Predictions of a model fitted to DFT for known or invented materials (not calculations):

ML-r2SCAN+rVV10 run on BaGa₂Se₄ (space group I422), at 300 K finished: isotopically pure lattice thermal conductivity = 2.79 W/(m K)
ML-r2SCAN run on HgBeSiO₄ (space group I4̄) finished: mean electron mass = 0.44 m_e
ML-r2SCAN+rVV10 with HSE06 band edges run on Pd₃Te₂ (010) contact on ZnSb₂O₆ (100) (remark: this method failed a lab check) finished: electron barrier = -0.18 eV
ML-r2SCAN run on MgTeO₄ (space group Cmmm) finished: mean electron mass = 0.36 m_e
ML-r2SCAN run on Sr₂Ta₄Ti₃Nb₃₀C₂₃ (space group P1) finished: energy of formation = -0.58 eV/atom
ML-r2SCAN with hybrid band edges run on GaN channel with an a-TaO₁.₈₂N₀.₄₅ dielectric (remark: a learned potential made the glass; this method failed a lab check) finished: electron barrier = 0.81 eV
ML-r2SCAN+rVV10 run on LiMoOsIr (space group F-43m) finished: shear modulus = 128 GPa
ML-r2SCAN with HSE06's shift run on Zr₂₅.₉Mg₁₁.₁O₆₃ glass (remark: a learned potential made the glass; this method failed a lab check) finished: predicted Tauc gap = 5.25 eV
ML-r2SCAN+rVV10 run on Pt₃Sn (111) in contact with YAlO₃ (001) (remark: this method failed a lab check) finished: work of separation = 1.32 J/m²
ML-r2SCAN run on cobalt-hafnium-boron glass (84 at.% Co, 10 at.% Hf and 6 at.% B) (remark: a learned potential made the glass) finished: density = 9.81 g/cm³
ML-r2SCAN run on CaAg₂HfO₄ (space group P2), (100) face, from the bulk band edges finished: ionization energy = 5.07 eV
ML-PBEsol run on LiVAs₃Pd₄Se₇ (space group P1), (100) face finished: surface energy = 0.43 J/m2